Estimates for ideal, clean interfaces

Within ML-estimated r²SCAN+rVV10, cubic ZnSe (110) on antiferroelectric PbZrO₃ (100) is found to have an interface separation energy of 0.66 J/m².

Within ML-estimated r²SCAN+rVV10, a film of Ta (110) on C54-type TiSi₂ (111) (remark: this method has passed no lab check, and failed one on pairs that react) is found to have a work of interfacial separation per unit area of 4.04 J/m².

Within ML-estimated r²SCAN+rVV10, hexagonal LaCu₂ (101̄1) on orthorhombic Ag₂BaSnSe₄ (010) (remark: this method failed a lab check: work of separation) is found to have an interface separation energy of 1.39 J/m².

Pnma ZrPtGe(100) on P63/mmc Mo2GaC(0001) was studied in ML-estimated r²SCAN+rVV10, where its interface separation energy equals 4.19 J/m².

Fd-3m LuRh2(111) on Fm-3m ScSe(100) was studied in ML-estimated r²SCAN+rVV10, where its interface separation energy equals 2.49 J/m².

Cmcm CrB(021) on P6/mmm YSi2(10-11) was studied in ML-estimated r²SCAN+rVV10, where its interface separation energy equals 3.67 J/m².

orthorhombic BaPd (010) on cubic LaH₂ (110) was studied in ML-estimated r²SCAN+rVV10, where its interface separation energy equals 0.94 J/m².

Pm-3m YbIn(110) on P63/mmc Ti(10-10) was studied in ML-estimated r²SCAN+rVV10, where its interface separation energy equals 2.85 J/m².